Estimated by a model fitted to DFT

{"formula": "bixbyite Sc2O3", "case": "Se-on-O substitution directly beside the Fe_Sc substitutional defect", "xc": "ML-predicted HSE06", "binding energy when E_F lies at mid-gap [eV]": 0.85}
{"formula": "monoclinic ZrO2", "sg": "P21/c", "case": "La on Zr's site next to W on Zr's site", "xc": "estimated HSE06", "binding energy with pair and constituents neutral [eV]": 3.19}
{"formula": "α-Al2O3", "sg": "R-3c", "case": "La on Al's site next to Sn on Al's site", "xc": "ML-predicted HSE06", "neutral complex dissociation energy [eV]": 0.18}
{"formula": "rhombohedral LaAlO3", "case": "one Sn atom in place of a host La atom and the La monovacancy side by side", "xc": "estimated HSE06", "remark": "shallow levels aren't counted", "ε(0/-1) referenced to the valence band edge [eV]": 0.56}